{"formula": "Pt(001) on Li2O(111) (antifluorite structure)", "xc": "ML-r2SCAN+rVV10", "remark": "this method failed a lab check", "ideal work of separation (W_sep) [J/m^2]": 1.13}
{"formula": "interface between nickel(111) and molybdenum diboride (10−14) (rhombohedral molybdenum diboride structure)", "xc": "ML-r2SCAN+rVV10", "remark": "this method failed a lab check", "ideal work of separation (W_sep) [J/m^2]": 4.02}
{"formula": "Cu(001) on YOF(0001) (rhombohedral oxyfluoride structure)", "xc": "ML-r2SCAN+rVV10", "remark": "this method failed a lab check", "ideal work of separation (W_sep) [J/m^2]": 0.48}
{"formula": "interface between zinc(0001) and TiSi-terminated pentatitanium trisilicide (10−11) (Mn5Si3 structure)", "xc": "ML-r2SCAN+rVV10", "remark": "this method failed a lab check", "ideal work of separation (W_sep) [J/m^2]": 2.40}